Approximate values from a learned model for known or invented materials.

Crystal; Space group; Case; Theory; ΔEf [eV]
Bi4As2Se3; R-3m; neutral Bi-site vacancy, Bi-rich regime; ML-r²SCAN+rVV10; 1.8